A neutral vacancy on the Te sublattice in LiMg2InTe4 (space group I-42m, tetragonal) (Te-rich growth conditions) was studied in ML-r2SCAN+rVV10, where its formation enthalpy equals 2.78 eV.